Q: What does ML-r2SCAN give for Cu₃Au₂K₃P₆ (space group I4̄3m)?
A: The estimated bandgap is 0.31 eV.

Task: estimate the ML-r2SCANh result for GaRu₂SbO₈ (space group P2/m).
Answer: estimated bandgap 1.32 eV

Q: What does ML-r2SCAN give for Rb₇GeOsPb₇ (space group Pbcm)?
A: The estimated bandgap is 0.30 eV.

Q: What does ML-r2SCAN+rVV10 give for Ge₂CdTe₂Se (space group Imm2)?
A: The estimated bandgap is 0.66 eV.